## GaGeSbO6 in #102
ML-DFT (r2SCAN) results
estimated band gap: 2.19 eV

## Hf2Ni4Cu3 in C2/m
ML-DFT (r2SCAN) results
estimated band gap: 0.00 eV

## Ca6ZrMnN7 in #215
ML-DFT (r2SCAN) results
estimated band gap: 0.80 eV

## Cr2Pt2N in #139
ML-DFT (r2SCAN) results
estimated band gap: 0.00 eV

## Li4BaO3 in #47
ML-DFT (r2SCAN) results
estimated band gap: 3.61 eV

## SmSnSbO6 in P312
ML-DFT (r2SCAN) results
remark: 4f levels left out
estimated band gap: 3.87 eV

## Sn3Ge3PtPbO16 in Amm2
ML-DFT (r2SCAN) results
estimated band gap: 0.69 eV

## Ru8Rh2Si in #12
ML-DFT (r2SCAN) results
estimated band gap: 0.00 eV

## Ba3Ni4Al4 in #63
ML-DFT (r2SCAN) results
estimated band gap: 0.00 eV

## YAlIn12FePd3Rh2 in #107
ML-DFT (r2SCAN) results
estimated band gap: 0.00 eV

## Cs2LiMnBr6 in #164
ML-r²SCAN+U+rVV10 results
estimated band gap: 0.00 eV

## Ba2MnGe in #11
ML-DFT (r2SCAN) results
estimated band gap: 0.00 eV

## TiFeRhAl in #129
ML-DFT (r2SCAN) results
estimated band gap: 0.08 eV

## Fe6Co5 in I4/mmm
ML-DFT (r2SCAN) results
estimated band gap: 0.00 eV

## Cd5AuO in C2/c
ML-DFT (r2SCAN) results
estimated band gap: 0.00 eV

## CdPdAsP in #19
ML-DFT (r2SCAN) results
estimated band gap: 0.00 eV

## NbMnNi14 in P4/mmm
ML-DFT (r2SCAN) results
estimated band gap: 0.00 eV

## La2ZnClBi3 in #115
ML-DFT-PBEsol results
estimated band gap: 0.00 eV

## Ti9Si2Pd2PbC4 in #99
ML-DFT (r2SCAN) results
estimated band gap: 0.00 eV

## CaIrGa in #62
ML-DFT (r2SCAN) results
estimated band gap: 0.00 eV

## BaMgTiF7 in #14
ML-r²SCAN+U results
estimated band gap: 2.13 eV

## TaP6O8 in #225
ML-DFT (r2SCAN) results
estimated band gap: 0.08 eV

## PtCrTe2Cl2 in #11
ML-rev-vdW-DF2 results
estimated band gap: 0.00 eV

## RaTi2Ni4S10 in #31
ML-DFT (r2SCAN) results
estimated band gap: 0.26 eV

## HfCe2SnO8 in #3
ML-DFT (r2SCAN) results
estimated band gap: 2.22 eV

## LaNiSn6 in #123
ML-DFT (r2SCAN) results
estimated band gap: 0.00 eV

## SrSnTe2 in #123
ML-r²SCAN+rVV10 results
estimated band gap: 0.52 eV

## Zr2GaSi3 in #51
ML-DFT (r2SCAN) results
estimated band gap: 0.00 eV

## V2GaSe5 in #12
ML-r²SCAN+rVV10 results
estimated band gap: 0.00 eV

## Nb3SnC2S2 in #166
ML-DFT (r2SCAN) results
estimated band gap: 0.00 eV

## Hf6Mn4Al3Zn2Ir in #164
ML-DFT (r2SCAN) results
estimated band gap: 0.00 eV

## Pd8PtBi2 in #71
ML-DFT (r2SCAN) results
estimated band gap: 0.00 eV